Calculated results with some random noise added

Crystal  Space group  System  Theory  Remark  Result
4H-SiC  P63mc  Cl on C's site next to a vacancy of Si  approximate hybrid DFT (HSE06)  v_Si can rearrange into a lower defect  complex binding energy for neutral defects (positive if bound) 7.35 eV
wurtzite GaN  -  F(i)-V(Ga)  approximate hybrid DFT (HSE06)  v_Ga–F_i(-4) may not be converged; v_Ga–F_i can rearrange into a lower defect; F_i can rearrange into a lower defect  complex binding energy for Fermi level at the conduction band minimum (positive if bound) -0.17 eV
monoclinic ZrO2  P2_1/c  Ge(Zr)-Ge(Zr)  approximate hybrid DFT (HSE06)  -  complex binding energy for Ge(Zr)^2- + Ge(Zr)^2- -> (Ge(Zr)–Ge(Zr))^4- (positive if bound) -0.2 eV
beta-Ga2O3  C2/m  S on O's site next to S on O's site  approximate hybrid DFT (HSE06)  -  complex binding energy for neutral defects (positive if bound) 0.43 eV
theta-Al2O3  -  V(O)-V(O)  approximate hybrid DFT (HSE06)  -  complex binding energy for V(O)^1- + V(O)^0 -> (V(O)–V(O))^1- (positive if bound) 0.4 eV
monoclinic HfO2  -  O(i)-Nb(Hf)  approximate hybrid DFT (HSE06)  -  complex binding energy for neutral defects (positive if bound) 1.31 eV